Estimates, from a fitted model

Columns: ML-estimated band gap [eV]; ML-estimated hardness [GPa]
Li1 Na2 Nb1 Se4 | 2.27, 1.26
Ca4Cd3B6As2S13 | 2.54, 3.73
NaCo₂S₃.₅₇Al₀.₄₃ | 0.88, 3.03
ReOSe | 1.02, 7.9
Cs1 Nd1 Se2 | 2.95, 1.60
Ba1 Hf1 Li2 Se4 (I4̄2m) | 2.64, 2.05
Ga1 Na1 S2 | 3.55, 1.71
K1.96Cs0.04PtI6 | 1.35, 0.66